Estimates, from a fitted model

Columns: ML-estimated index n; ML-estimated formation enthalpy [eV atom⁻¹]; ML-estimated band gap [eV]; ML-estimated static dielectric constant
KLiEuTaO5: 1.91 -3.0 3.4 17.4
Hg(HO)2 (#164): 1.89 -0.75 3.6 7.6
Sr4Ga2C4O11: 1.77 -2.3 4.5 9.4
Ba3Fe2Ge3O12: 1.83 -2.4 2.9 10.7
K0.12Cs0.88Cl: 1.61 -2.3 7.9 6.7
K2MnC4O4: 1.69 -1.2 3.1 6.1
Cs2LiInBr6: 1.79 -1.7 3.8 8.0
KAl(NO4)2: 1.53 -1.1 4.9 4.88
Ag2Zn2S3O12: 1.69 -1.5 4.8 8.2
TlAlS4H2: 2.25 -0.57 2.7 10.7
Ba0.15I3.85Ga4ClF: 2.27 -1.0 2.6 10.5
Ti0.92Sn0.08O2 (#136): 2.57 -3.2 3.2 131
LiInAgAsSe4: 3.01 -0.51 1.6 15.8
Pr2Se3O12: 1.76 -1.8 4.7 10.0
LaO0.44F0.56AuS2: 2.80 -1.8 1.8 17.5
Rb2Ca2Si3O9: 1.59 -3.1 6.8 7.4
K2V2(SO4)3: 1.65 -2.0 2.4 7.0
SrPHO4: 1.61 -2.7 7.6 8.1
TlLuO2: 2.38 -2.6 2.5 26.0
Li2Mg2Ta2Cr5O20: 2.11 -2.3 1.9 11.4
RbCo0.96Mn0.04Cl3: 1.70 -1.6 3.4 6.3
RbPSeO6: 1.59 -1.8 4.8 6.5
PrCeO3: 2.08 -3.8 2.4 23.3
Nd3SbO7: 2.02 -3.2 4.4 22.3
KCo2H3W2O8: 1.98 -1.6 2.1 9.0
B0.97Al0.03HO2: 1.53 -2.1 6.7 4.64
MgTi1.83Sn0.17P2O10: 1.88 -2.9 3.2 10.3
Ga2Fe3Si3O12: 1.86 -2.4 3.1 10.9
Ti2N2O: 3.23 -2.1 1.5 43.3
NiMoO4·H2O: 1.88 -1.5 2.9 7.3
BaBi2O4: 2.23 -1.8 3.0 22.9
RbBr0.95Cl0.05O3: 1.67 -0.76 5.3 6.7